## interface between largely disordered Co3Ca and a-HfO2
ML-DFT-r2SCAN results
remark: a learned potential made the glass
unrelaxed work of separation: 3.14 J/m²

## crystalline Ru3Al on amorphous HfO2 with 2 O/nm² between them
ML-DFT-r2SCAN results
remark: a learned potential made the glass
unrelaxed work of separation: 2.03 J/m²

## crystalline IrPd on amorphous Al2O3
ML-DFT-r2SCAN results
remark: a learned potential made the glass
unrelaxed work of separation: 1.14 J/m²

## interface between largely disordered HfPt and a-HfO2
ML-DFT-r2SCAN results
remark: a learned potential made the glass
unrelaxed work of separation: 4.10 J/m²

## interface between crystalline HfNi and a-Al2O3, with 2 interfacial O atoms per nm²
ML-DFT-r2SCAN results
remark: a learned potential made the glass
unrelaxed work of separation: 3.62 J/m²

## interface between largely disordered MoHf and a-HfO2, with 4.5 interfacial O atoms per nm²
ML-DFT-r2SCAN results
remark: a learned potential made the glass
unrelaxed work of separation: 3.70 J/m²

## interface between largely disordered RuSr and a-SiO2
ML-DFT-r2SCAN results
remark: a learned potential made the glass
unrelaxed work of separation: 2.95 J/m²

## crystalline CrAlN2 on amorphous HfO2 with 4.5 O/nm² between them
ML-DFT-r2SCAN results
remark: a learned potential made the glass
unrelaxed work of separation: 4.22 J/m²